ML-r2SCAN predicts that RbGaCu<sub>2</sub>Se<sub>4</sub> (space group I-4, tetragonal) has a hole polaron binding of 20.7 meV.

ML-r2SCAN predicts that Co<sub>2</sub>TeSb (space group Pmc2<sub>1</sub>, orthorhombic) has a reflectance (650 nm) of 52.4 %.